Machine-learning estimates, not calculations

According to ML-r2SCAN, Fe migration by the vacancy mechanism in SiC in F-43m (3C, on Si's site, paired with a vacancy of Si, charge -1) has a migration barrier of 3.94 eV.